All results below come from a machine-learned surrogate that estimates what the named method would give; none is a calculation or measurement. Some random noise has been added.

For the binding energy of the added interstitial of a single Co interstitial trapped by the SV cluster in silicon (remark: all defects neutral), ML-estimated HSE06 yields 3.3 eV.
With ML-estimated r2SCAN+rVV10, the relaxed separation energy per unit area for the Ag(001)/PtCoO2(01-12) (delafossite structure) stack with 10.4 Cr atoms per square nanometre between the layers (remark: this method has passed no lab check, and failed one on pairs that react) is 2.4 J/m².
We report the ML-estimated r2SCAN relaxed work of adhesion for the V(110)/paratellurite-type TeO2(101) interface after the addition of H at 3.5 atoms per nm² (remark: not checked against measurements) as about 4.29 J/m2.
With exchange and correlation described by ML-estimated HSE06, the pair stabilization energy (energy saved by combining two neutral defects into a neutral complex) for the first-neighbour pair formed by one Nb atom in an interstitial position and substitutional As on the Se site in bulk 2H-WSe2 is 2.0 eV.
The ML-estimated r2SCAN prediction for the work of separation of Ag(001) on MgF2(100) (rutile structure) with a sheet density of 6.0e14 Cl atoms per cm² where the two meet (remark: not checked against measurements) is 0.1 J/m².
Next is TaCr2 on Si(111) with the Ni_i defect at the interface (remark: an idealized interface), where ML-estimated r2SCAN puts the best-site segregation energy at -1.4 eV.
For the Au(001)/FeSi-type CoSi(110) interface after the addition of S impurities at 7.4e14 cm⁻² (remark: this method has passed no lab check, and failed one on pairs that react), we find the ML-estimated r2SCAN+rVV10 impurity-modified work of separation to be about 0.56 J/m2.
Turning to a complex of the Co interstitial and the S_i defect at nearest-neighbour separation in zinc-blende ZnSe, the ML-estimated HSE06 pair binding energy (neutral charge states, negative if unbound) amounts to about 2.39 eV.
Note on the Au(001)/rhenium diboride-type ReB2(10-10) stack with N at 7.7 atoms per nm² between the layers (remark: not checked against measurements): impurity-modified work of separation with ML-estimated r2SCAN is 1.2 J/m2.
ML-estimated r2SCAN relaxed interfacial work of separation for a film of Zn(0001) on TiSi2(001) (C49 structure) with Cl at an areal density of 2.8 nm^-2 at the interface (remark: not checked against measurements): about 0.88 J/m².
Turning to the Sc interstitial at the GdSi (FeB type)/Si(110) interface (remark: an idealized interface), the ML-estimated r2SCAN segregation energy (best interface site versus semiconductor bulk, negative values favour pile-up) amounts to -1.8 eV.
What does ML-estimated HSE06 give for the attachment energy (one extra neutral interstitial joining a neutral cluster, positive if bound) of a vacancy whose nearest neighbours include two Se in silicon with the Pt interstitial attached? about 3.0 eV.
We consider a single Hf interstitial at the Si(001) face beneath a layer of ZrGe (FeB type) (remark: an idealized interface), for which the ML-estimated r2SCAN segregation energy (negative when the best interface site is more stable than a site inside the semiconductor) is -3.1 eV.
Applied to a single Sb vacancy in the first coordination shell of Hf at an interstitial site in GaSb (F-43m), ML-estimated HSE06 gives the complex binding energy (sum of the two neutral formation energies minus that of the neutral pair) as 2.1 eV.
When Sc at an interstitial site sitting between the Ti2Ga3 (relaxed from COD 1522704) film and the Si(001) surface (remark: an idealized interface) is treated with ML-estimated r2SCAN, the dopant segregation energy is -2.13 eV.
With exchange and correlation described by ML-estimated r2SCAN+rVV10, the relaxed work of separation (cost per unit area of detaching the film, with the impurity on the more favourable face) for the Co(0001)/TiN(110) (rock salt structure) stack with Si at a dose of 3.2e14 cm^-2 between the layers (remark: this method has passed no lab check, and failed one on pairs that react) is 2.66 J/m².
If you need the binding energy for a pair of adjacent defects in cubic BN comprising an extra Cr atom between lattice sites and the Sc_B substitutional defect (remark: all defects neutral), ML-estimated HSE06 gives 0.87 eV.
